Surrogate-model predictions for possibly hypothetical materials (not first-principles results).

When Ca2Al2Sb3RhO16 (P63mc) is calculated with ML-r2SCAN, the bulk modulus B_0 is 124 GPa.
We ran ML-r2SCAN on Rh on GaP(110) and found that its specific interface energy γ_i is -1.0 J m-2.
We ran ML-r2SCAN+rVV10 on a (110)-oriented cubic Tl7Cs3Ge6Sb4 surface (F-43m, No. 216) and found that its surface energy is 0.4 J m-2.
When trigonal BiFeMn4Ca2O14 (P-3, No. 147) is calculated with ML-HSE06, the ε_∞ is 5.3.
When monoclinic Zn2Rb2TeO6 (C2/m, No. 12) is calculated with ML-r2SCAN, the predicted band gap E_g is 2.7 eV.
We ran an ML model of a dielectric-dependent hybrid with spin–orbit coupling on the interface of β-(AlxGa1−x)2O3 (x = 0.25) with β-Al0.5In0.25Ga1.25O3, (010) orientation, at the in-plane lattice constant of β-In0.25Ga1.75O3 (remark: this method failed a lab check) and found that its valence band lineup (β-Al0.5Ga1.5O3 measured from β-Al0.5In0.25Ga1.25O3) is 0.0 eV.
We ran ML-HSE06 on K2CeI4Cl2 (C2/m) and found that its predicted band gap E_g is 1.8 eV.
We ran ML-r2SCAN on a (421)-oriented tetragonal BaSrO4 surface (P4/mmm, No. 123) and found that its ionization potential is 4.0 eV.